Surrogate-model predictions

Compound & Method & Remark & Result \\
\hline
CaP(10$\bar{1}$0) [P$\bar{6}$2m]/Cu$_2$CdSnTe$_4$(101) [I$\bar{4}$2m] junction & ML-r²SCAN+rVV10 & - & work of separation per unit area 1.24 J/m2 \\
BaNbO$_3$(100) [Pm$\bar{3}$m]/YSi$_2$(10$\bar{1}$1) [P6/mmm] junction & ML-r²SCAN+rVV10 & - & work of separation per unit area 1.23 J/m2 \\
Im-3m Cs(100) on P63/mmc Ru2B3(10-11) & ML-r²SCAN+rVV10 & - & work of separation per unit area 1.19 J/m2 \\
P21/m Ir4Si5(100) on P63mc Ru7B3(0001) & ML-r²SCAN+rVV10 & - & work of separation per unit area 4.1 J/m2 \\
P63/m Nb3S4(11-20) on Im-3m Nb(100) & ML-r²SCAN+rVV10 & - & work of separation per unit area 2.49 J/m2 \\
Pa-3 PdAs2(100) on P63/mmc Ti2AlN(0001) & ML-r²SCAN+rVV10 & - & work of separation per unit area 3.91 J/m2 \\
ZrN(001) (rock salt structure) with a Sr(001) overlayer & ML-r²SCAN+rVV10 & this method has passed no lab check, and failed one on pairs that react & interface separation energy 0.93 J/m2 \\
Mo$_2$N(100) [I4$_1$/amd]/Hf$_5$Si$_3$(10$\bar{1}$1) [P6$_3$/mcm] junction & ML-r²SCAN+rVV10 & - & work of separation per unit area 3.51 J/m2 \\
LaBi(100) [Fm$\bar{3}$m]/SiO$_2$(100) [P4$_1$2$_1$2] junction & ML-r²SCAN+rVV10 & this method failed a lab check: work of separation & work of separation per unit area 1.8 J/m2 \\
I41/amd MoB(001) on Pm-3m SrMg(100) & ML-r²SCAN+rVV10 & - & work of separation per unit area 2.29 J/m2 \\
AuZn(111) [Pm$\bar{3}$m]/Sr$_3$P$_4$(010) [Fdd2] junction & ML-r²SCAN+rVV10 & this method failed a lab check: work of separation & work of separation per unit area 1.36 J/m2 \\
CuBr(110) [F$\bar{4}$3m]/YScO$_3$(100) [Pnma] junction & ML-r²SCAN+rVV10 & - & work of separation per unit area 0.91 J/m2 \\
P6/mmm VB2(10-12) on P63/m Nb3Se4(10-10) & ML-r²SCAN+rVV10 & - & work of separation per unit area 2.12 J/m2 \\
ScNi$_2$(100) [Fd$\bar{3}$m]/Cu$_2$ZnSnS$_4$(100) [I$\bar{4}$] junction & ML-r²SCAN+rVV10 & this method failed a lab check: work of separation & work of separation per unit area 3.28 J/m2 \\
Ho(0001) [P6$_3$/mmc]/SrF$_2$(111) [Fm$\bar{3}$m] junction & ML-r²SCAN+rVV10 & this method failed a lab check: work of separation & work of separation per unit area 0.73 J/m2 \\
CuPd(110) on Ta-ended TaN(10−12) (tungsten carbide structure) & ML-r²SCAN+rVV10 & this method has passed no lab check, and failed one on pairs that react & interface separation energy 4.12 J/m2 \\
WTe$_2$(001) [Pmn2$_1$]/InSe(0001) [R3m] junction & ML-r²SCAN+rVV10 & this method failed a lab check: work of separation & work of separation per unit area 0.25 J/m2 \\
I4mm BaSrTi2O6(100) [perovskite (110)] on Ibam SiS2(010) & ML-r²SCAN+rVV10 & - & work of separation per unit area 0.31 J/m2 \\
Im-3m Cr(110) on P-6m2 MoC(10-10) & ML-r²SCAN+rVV10 & - & work of separation per unit area 5.82 J/m2 \\
ScSi(010) [Cmcm]/ZrO$_2$(110) [Fm$\bar{3}$m] junction & ML-r²SCAN+rVV10 & this method failed a lab check: work of separation & work of separation per unit area 2.19 J/m2 \\
Tm$_2$O$_2$S(0001) [P$\bar{3}$m1]/Rb$_2$Se(111) [Fm$\bar{3}$m] junction & ML-r²SCAN+rVV10 & - & work of separation per unit area 0.25 J/m2 \\
Pt(111) [Fm$\bar{3}$m]/TbHg(100) [Pm$\bar{3}$m] junction & ML-r²SCAN+rVV10 & - & work of separation per unit area 4.85 J/m2 \\
P4/mmm FePt(001) on I4/mmm Ba2ZrS4(101) & ML-r²SCAN+rVV10 & this method failed a lab check: work of separation & work of separation per unit area 1.1 J/m2 \\
Cu$_2$SnTe$_3$(121) [Imm2]/IrO$_2$(100) [P4$_2$/mnm] junction & ML-r²SCAN+rVV10 & - & work of separation per unit area 1.2 J/m2 \\
Im-3m Mo(110) on Fm-3m ZrN(100) & ML-r²SCAN+rVV10 & - & work of separation per unit area 3.21 J/m2 \\
Im-3m Mo(110) on I4/m Ga2Te5(101) & ML-r²SCAN+rVV10 & this method failed a lab check: work of separation & work of separation per unit area 2.73 J/m2 \\
Pt(111) on B-ended TaB2(0001) (aluminium diboride structure) & ML-r²SCAN+rVV10 & this method has passed no lab check, and failed one on pairs that react & interface separation energy 3.69 J/m2 \\
Pm-3m SrTl(111) on P21/c MoO2(010) & ML-r²SCAN+rVV10 & - & work of separation per unit area 1.91 J/m2 \\
Pm-3m ZrRh3(110) on Ccce AuSn4(110) & ML-r²SCAN+rVV10 & - & work of separation per unit area 3.6 J/m2 \\
Y$_2$SiO$_5$(001) (X2 oxyorthosilicate structure) with a Sb(0001) overlayer & ML-r²SCAN+rVV10 & this method failed a lab check: a work of adhesion's change between two substrates & interface separation energy 0.39 J/m2 \\
SbI$_3$(0001) [R$\bar{3}$]/GeS(100) [Pnma] junction & ML-r²SCAN+rVV10 & - & work of separation per unit area 0.29 J/m2 \\
MgSiN$_2$(010) [Pna2$_1$]/TeO$_3$(01$\bar{1}$2) [R$\bar{3}$c] junction & ML-r²SCAN+rVV10 & - & work of separation per unit area 3.32 J/m2 \\